| Crystal | Method | Remark | Rigid work of separation [J m⁻²] |
|---|---|---|---|
| film of BeY on a-HfO<sub>2</sub>, with 2 O/nm² at the interface | ML-r2SCAN | a learned potential made the glass | 3.69 |
| film of PdZr on a-HfO<sub>2</sub> | ML-r2SCAN | a learned potential made the glass | 3.15 |
| film of Bi<sub>3</sub>Ti on a-Al<sub>2</sub>O<sub>3</sub>, with 4.5 O/nm² at the interface | ML-r2SCAN | a learned potential made the glass | 1.99 |
| film of largely disordered AlIr on a-HfO<sub>2</sub> | ML-r2SCAN | a learned potential made the glass | 3.13 |
| Au3Pt on amorphous ZrO2 | ML-r2SCAN | a learned potential made the glass | 0.69 |
| crystalline Ru3Pt on amorphous HfSiO4 with 7 O/nm² between them | ML-r2SCAN | a learned potential made the glass | 0.81 |
| film of YTi on a-Al<sub>2</sub>O<sub>3</sub>, with 2 O/nm² at the interface | ML-r2SCAN | a learned potential made the glass | 3.73 |
| Be3Sc on amorphous HfSiO4 | ML-r2SCAN | a learned potential made the glass | 2.67 |
| film of Zn<sub>3</sub>W on a-ZrO<sub>2</sub> | ML-r2SCAN | a learned potential made the glass | 1.04 |
| Cu3W on amorphous HfO2 with 4.5 O/nm² between them | ML-r2SCAN | a learned potential made the glass | 2.78 |
| film of In<sub>3</sub>Au on a-HfSiO<sub>4</sub>, with 2 O/nm² at the interface | ML-r2SCAN | a learned potential made the glass | 1.08 |
| film of W<sub>3</sub>V on a-Al<sub>2</sub>O<sub>3</sub>, with 4.5 O/nm² at the interface | ML-r2SCAN | a learned potential made the glass | 2.17 |
| film of Sn<sub>3</sub>Tc on a-Al<sub>2</sub>O<sub>3</sub>, with 2 O/nm² at the interface | ML-r2SCAN | a learned potential made the glass | 1.12 |
| film of largely disordered Pt<sub>3</sub>Sr on a-ZrO<sub>2</sub> | ML-r2SCAN | a learned potential made the glass | 2.67 |
| film of crystalline IrNi on a-ZrO<sub>2</sub> | ML-r2SCAN | a learned potential made the glass | 1.62 |
| crystalline Hf3TiN4 on amorphous Al2O3 with 7 O/nm² between them | ML-r2SCAN | a learned potential made the glass | 4.54 |
| film of Sc<sub>3</sub>Bi on a-ZrO<sub>2</sub> | ML-r2SCAN | a learned potential made the glass | 3.63 |
| crystalline Ta3Ni on amorphous Al2O3 with 4.5 O/nm² between them | ML-r2SCAN | a learned potential made the glass | 2.56 |
| film of crystalline Ti<sub>3</sub>Tl on a-ZrO<sub>2</sub>, with 7 O/nm² at the interface | ML-r2SCAN | a learned potential made the glass | 3.50 |
| film of Zn<sub>3</sub>Ta on a-SiO<sub>2</sub> | ML-r2SCAN | a learned potential made the glass | 0.28 |
| film of InTa on a-Al<sub>2</sub>O<sub>3</sub>, with 4.5 O/nm² at the interface | ML-r2SCAN | a learned potential made the glass | 1.93 |
| film of Zn<sub>3</sub>Mn on a-HfO<sub>2</sub> | ML-r2SCAN | a learned potential made the glass | 0.91 |
| film of Ni<sub>3</sub>Sr on a-SiO<sub>2</sub> | ML-r2SCAN | a learned potential made the glass | 1.71 |
| film of AlSr on a-SiO<sub>2</sub> | ML-r2SCAN | a learned potential made the glass | 2.20 |
| film of Ru<sub>3</sub>Pd on a-Al<sub>2</sub>O<sub>3</sub> | ML-r2SCAN | a learned potential made the glass | 1.29 |
| film of SnTl on a-Al<sub>2</sub>O<sub>3</sub> | ML-r2SCAN | a learned potential made the glass | 0.27 |
| film of crystalline Ta<sub>3</sub>WC<sub>4</sub> on a-HfO<sub>2</sub> | ML-r2SCAN | a learned potential made the glass | 1.91 |
| crystalline TaC on amorphous Al2O3 | ML-r2SCAN | a learned potential made the glass | 1.45 |
| film of AgTc on a-Al<sub>2</sub>O<sub>3</sub> | ML-r2SCAN | a learned potential made the glass | 0.60 |
| film of crystalline Hf<sub>3</sub>YC<sub>4</sub> on a-HfO<sub>2</sub>, with 2 O/nm² at the interface | ML-r2SCAN | a learned potential made the glass | 3.95 |
| film of largely disordered BaMo on a-Al<sub>2</sub>O<sub>3</sub>, with 7 O/nm² at the interface | ML-r2SCAN | a learned potential made the glass | 2.21 |
| film of SrTi on a-ZrO<sub>2</sub>, with 7 O/nm² at the interface | ML-r2SCAN | a learned potential made the glass | 3.37 |